Machine-learning estimates, not calculations

CoGa3 (100) [P4_2/mnm] grown on MnO2 (100) [P4_2/mnm] by ML-predicted r²SCAN+rVV10 (remark: this method failed a lab check: work of separation) -> separation work 2.04 J/m²
AuZn (110) [Pm-3m] grown on TiSe (10-10) [P6_3/mmc] by ML-predicted r²SCAN+rVV10 -> separation work 1 J/m²
Ba4Sb2O (101) [I4/mmm] grown on HfSe3 (001) [P2_1/m] by ML-predicted r²SCAN+rVV10 -> separation work 0.61 J/m²
Al3Sc (111) on Ga-terminated Ti2GaC (0001) by ML-predicted r²SCAN+rVV10 (remark: this method has passed no lab check, and failed one on pairs that react) -> ideal work of separation (W_sep) 2.47 J/m²
In (101) [I4/mmm] grown on ScGe (111) [Cmcm] by ML-predicted r²SCAN+rVV10 -> separation work 1.24 J/m²
NbN (100) [Fm-3m] grown on V8N (100) [P4_2/mnm] by ML-predicted r²SCAN+rVV10 -> separation work 3.96 J/m²
P63/mmc Sr(10-11) on P63mc MgTe(10-10) by ML-predicted r²SCAN+rVV10 (remark: this method failed a lab check: work of separation) -> separation work 0.79 J/m²
Al2Ge2O7 (11-1) [C2/c] grown on ZnS (110) [F-43m] by ML-predicted r²SCAN+rVV10 -> separation work 0.42 J/m²
P63/mmc ZrNi3(10-10) on Fm-3m VH2(111) by ML-predicted r²SCAN+rVV10 -> separation work 3.35 J/m²
SnS2 (0001) [P-3m1] grown on Ge (111) [Fd-3m] by ML-predicted r²SCAN+rVV10 -> separation work 0.45 J/m²
Nb3Pt (111) [Pm-3n] grown on Tl (0001) [P6_3/mmc] by ML-predicted r²SCAN+rVV10 -> separation work 2.09 J/m²
Rh (111) [Fm-3m] grown on Co2FeSi (111) [Fm-3m] by ML-predicted r²SCAN+rVV10 -> separation work 4.95 J/m²
SrNbO3 (100) [Pnma] grown on P (010) [Cmce] by ML-predicted r²SCAN+rVV10 (remark: this method failed a lab check: work of separation) -> separation work 1.32 J/m²
Hf (0001) on Sr-terminated SrHfO3 (101) by ML-predicted r²SCAN+rVV10 (remark: this method failed a lab check: a work of adhesion's change between two substrates) -> ideal work of separation (W_sep) 1.4 J/m²
Sb (0001) on RuO2 (100) by ML-predicted r²SCAN+rVV10 (remark: this method has passed no lab check, and failed one on pairs that react) -> ideal work of separation (W_sep) 0.7 J/m²
P-6m2 WN(10-10) on Pnma GaO2H(100) by ML-predicted r²SCAN+rVV10 (remark: this method failed a lab check: work of separation) -> separation work 1.21 J/m²
ZrMo2 (110) [Fd-3m] grown on CuAlS2 (110) [I-42d] by ML-predicted r²SCAN+rVV10 (remark: this method failed a lab check: work of separation) -> separation work 2.65 J/m²
Cu3Al (021) [Pmmn] grown on SrAu2O4 (110) [I4_1/a] by ML-predicted r²SCAN+rVV10 (remark: this method failed a lab check: work of separation) -> separation work 3.61 J/m²
LaS (100) [Fm-3m] grown on V (100) [Im-3m] by ML-predicted r²SCAN+rVV10 -> separation work 1.98 J/m²
Nb (111) [Im-3m] grown on BaMgF4 (010) [Cmc2_1] by ML-predicted r²SCAN+rVV10 (remark: this method failed a lab check: work of separation) -> separation work 0.82 J/m²
Cu3VS4 (110) [P-43m] grown on Rh2O3 (100) [Pbcn] by ML-predicted r²SCAN+rVV10 -> separation work 1.13 J/m²
K2UO4 (001) [I4/mmm] grown on PbS (111) [Fm-3m] by ML-predicted r²SCAN+rVV10 -> separation work 0.28 J/m²
Ti3AlC2 (0001) [P6_3/mmc] grown on Si3Ge (112) [P-4m2] [diamond structure (110)] by ML-predicted r²SCAN+rVV10 (remark: this method failed a lab check: work of separation) -> separation work 3.84 J/m²
ZrSi2 (010) [Cmcm] grown on ZnIn2Se4 (100) [I-4] by ML-predicted r²SCAN+rVV10 (remark: this method failed a lab check: work of separation) -> separation work 1.51 J/m²